Estimates, from a fitted model

For each compound: ML-estimated thermal conductivity [W/m·K]; ML-estimated bulk modulus [GPa]; ML-estimated volume per atom [Å³]
Na3TaS4: 1.1 24 23
Ca1.008Mg0.9643Ni0.0197Fe0.005Mn0.003C2O6 (space group R-3): 5.7 100 10.6
ScYS3: 1.8 78 21
Ru2Pt: 78 300 14.0
BBr2.85I0.15: 1.3 6.9 31
AgBiCl6Tl2: 0.25 27 28
Tl3TaSe4: 0.34 22 30
Gd3Sc3Si2B4O19: 3.6 160 10.8
Sr0.96Pb0.04O (space group Fm-3m): 4.4 90 17.2
NbFeSn: 8.0 140 18.0
CuCr0.66Sn1.34S4: 1.1 68 19.6
Ce3B2AsSe4O6: 1.8 57 18.9
Mg0.8856Ca1.008Mn0.003Fe0.005Ag0.0984C2O6: 5.4 90 10.7
CsTl5Te3: 0.35 19 36
Rb3HoNi3Sb4: 7.3 34 28
ZrNi0.92Ge0.08Sn: 6.4 120 18.9
Rb0.15K2.85AgO2: 1.1 32 22
CuBiSeCl2: 0.8 41 23
LiFe2As2: 3.6 58 15.2
ZnFeP: 7.5 120 13.2
Fe2P4O13: 5.2 57 12.3
NdSr2.82Ca0.18P3: 1.2 53 27
RhNb0.85Ta0.15O4: 5.0 220 11.1
SnO0.8S1.2: 5.5 47 19.0